CsZn2As3O12 (space group Immm), As vacancy / ML-HSE06 (remark: further charges may be stable) / (0/-) CTL above the VBM 1.84 eV
MgZnGe2As4 (space group I-4), As vacancy / ML-DD-RSH-CAM (remark: further charges may be stable) / (0/-) CTL above the VBM 0.57 eV